According to ML-HSE06+SOC, a Si₀.₃₄₃₇₅Ge₀.₆₅₆₂₅/Zn₀.₁₂₅Mg₀.₈₇₅S₀.₈₇₅Se₀.₁₂₅ heterostructure, (001) orientation, at the in-plane lattice constant of GaAs (remark: this method failed a lab check) has a conduction band step from the first layer to the second layer of 0.4 eV.
At the ML-r²SCAN with HSE06 band edges level, the In_Sn defect in tin dioxide (SnO₂) [P4₂/mnm] (remark: further charges may be stable) shows a charge-state transition level (-1/0) referenced to the VBM of 0.7 eV.
According to ML-DFT-r2SCAN, AlMgAsO [P6₃mc] (remark: without LO-TO splitting) has a top zone-centre optical mode of 722 1/cm.
According to ML-HSE06+SOC, an Al₀.₇₅Ga₀.₂₅P/In₀.₁₈₇₅Al₀.₅Ga₀.₃₁₂₅As₀.₂₅Sb₀.₇₅ heterostructure, (001) orientation, at the in-plane lattice constant of InP (remark: this method failed a lab check) has a conduction band step from the first layer to the second layer of 0.7 eV.
According to ML-DFT-r2SCAN, Fe3BiN [Pm-3m] has an αV/3 at 300 K of 15 ×10⁻⁶ K⁻¹.
According to ML-DFT-r2SCAN, AlV₁₂P₃ [P1] has an estimated band gap of 0.0 eV.
According to ML-r²SCAN with HSE06 band edges, Ni₂B on top of F-terminated diamond (110) (remark: this method failed a lab check) has a Schottky barrier Φn of 1.0 eV.
At the ML-DFT-r2SCAN level, HgLi₂GeSe₃S [Cm] shows a shear elastic modulus of 15 GPa.
According to ML-r²SCAN+U, V₄CrCoO₁₂ [P1] (remark: without LO-TO splitting) has a top zone-centre optical mode of 953 1/cm.
According to ML-DFT-r2SCAN, Pt₄Ag₆Sr [I4/mmm] has a formation energy of -0.2 eV/atom.
According to ML-DFT-r2SCAN, Bi₃Ti₂Na₅O₁₄ [C2/m] has an εs of 30.
At the ML-r²SCAN+rVV10 with HSE06 band edges level, the F_S defect in molybdenum disulfide (MoS₂) [R3m] (remark: further charges may be stable) shows a charge-state transition level (0/+1) referenced to the VBM of 0.7 eV.
At the ML-r²SCAN+rVV10 with HSE06 band edges level, the baddeleyite-structured HfO₂ (001)–Zn (0001) interface shows a Schottky barrier Φn of 1.3 eV.
According to ML-DFT-r2SCAN, Mg₃Tb [Fm3̄m] has a compression modulus of 45 GPa.
According to ML-r²SCAN+rVV10, the V_Te× defect in Y₆Ge₂AsTe₃ [C2/m] (Te-rich regime) has a defect formation enthalpy ΔHf of 4.4 eV.
According to ML-HSE06+SOC, an In₀.₅₆₂₅Ga₀.₄₃₇₅As₀.₈₇₅P₀.₁₂₅/In₀.₄₃₇₅Al₀.₄₃₇₅Ga₀.₁₂₅As₀.₃₁₂₅P₀.₆₈₇₅ heterostructure, (001) orientation, at the in-plane lattice constant of Al₀.₃₇₅Ga₀.₆₂₅As (remark: this method failed a lab check) has a valence band step from the second layer to the first layer of 0.6 eV.
According to ML-r²SCAN+rVV10, the Cd (0001)/Bi₂Te₃ monolayer junction has an unrelaxed W_sep of 0.5 J/m2.
According to ML-r²SCAN+rVV10, W–La–O glass (18.5 at.% W, 10.4 at.% La and 71.1 at.% O) (remark: a learned potential made the glass) has an energy of formation ΔEf of -2.8 eV/atom.
At the ML-DFT-r2SCAN level, ScY₂LaS₆ [R3] shows a conduction-band effective mass of 2.3 m0.
According to ML-r²SCAN+rVV10, hexagonal Sr (0001) on an orthorhombic KNbO₃ (100) substrate (remark: this method failed a lab check) has a work of separation W_sep of 1.3 J/m2.
According to ML-DFT-r2SCAN, Hf₄PdCa₂₃O₃₂ [Cmmm] has an estimated band gap of 1.6 eV.
At the ML-r²SCAN with HSE06's shift level, Zr–Hf–P–O glass (21.5 at.% Zr, 9.6 at.% Hf, 2 at.% P and 67 at.% O) (remark: a learned potential made the glass; this method failed a lab check) shows an estimated Eg (Tauc) of 5.2 eV.
According to ML-DFT-r2SCAN, Ti₂MgBaO₇ [Ama2] (at 300 kelvin) has an isotopically pure lattice thermal conductivity of 3 W m⁻¹ K⁻¹.
According to ML-DFT-r2SCAN, Nb solute in Ni at 500 K has a grain-boundary segregation free energy ΔG_seg of -0.6 eV.